Machine-learning estimates, not calculations

Task: estimate the surrogate HSE06 result for a B_C substitution paired with substitutional gallium on the carbon sublattice in diamond.
Answer: fixed-charge binding energy (q = +1) 2.49 eV